Learned estimates of DFT results for known or invented materials (not simulated directly).

Mg4Ta6TcMoN16 (P1) / ML-r2SCAN / modulus of elasticity in shear: 129 GPa
CaPd7RhAu12 (I4/mmm) / ML-r2SCAN / intraband plasma frequency: 4.32 eV
PdHfF6 (C2/m) / ML-HSE06 / predicted band gap: 4.22 eV
RbGe6N4 (Cc) / ML-r2SCAN / predicted band gap: 0.23 eV
MnCN2 (R-3m) / ML-HSE06 / high-frequency dielectric constant: 4.39
NbPt6Al (P4/mmm), neutral point defect V_Nb, niobium-rich environment / ML-r2SCAN / E_f: 2.03 eV
NiRh/amorphous ZrO2 stack / ML-r2SCAN (remark: a learned potential made the glass) / unrelaxed work of adhesion: 1.92 J/m2
amorphous Zr63Y24Nb7Mg6 oxide / ML-r2SCAN with HSE06's shift (remark: a learned potential made the glass; this method failed a lab check) / predicted band gap energy by the Tauc method: 4.74 eV
Sr2As3O9I (P-3) / ML-r2SCAN+rVV10 / electron effective mass: 0.43 m0
CaTi4(PO4)6 (calcium titanium phosphate) (R-3), point defect Ca_i, optimal growth conditions for forming the defect / ML-r2SCAN with HSE06 band edges (remark: further charges may be stable) / formation energy with the Fermi level at midgap: -1.04 eV
MgGe2Bi2 (P3) / ML-r2SCAN+rVV10 / intraband plasma frequency: 1.66 eV
Zr2Fe2SnSi (Pmma), (010) surface / ML-r2SCAN / surface energy γ: 1.74 J/m2
KMg3GeAs (P4/nmm), point defect S_As / ML-HSE06 (remark: further charges may be stable) / (-1/0) charge transition level above the VBM: 1.28 eV
Nb4Al2Zn2Ru7 (P4/mbm) / ML-r2SCAN / intraband plasma frequency: 2.98 eV
hexagonal Cr2AlC(0001) on top of cubic ScNiBi(100) / ML-r2SCAN+rVV10 with HSE06 band edges (remark: this method failed a lab check) / n-type Schottky barrier: 0.25 eV
Ra2Fe2GeO7 (P2_1) / ML-r2SCAN+U+rVV10 / modulus of elasticity in shear: 32.6 GPa